Neural-network predictions for possibly hypothetical materials (not first-principles results).

ML-HSE06, on the structure from r²SCAN+U+rVV10 run on Li₈F₄O₁₁ in P1, No. 1 finished: ε_∞ = 2.52
ML-r²SCAN run on Zn8Al8BiAs7Se8 in R3m finished: r2SCAN electronic dielectric constant = 7.66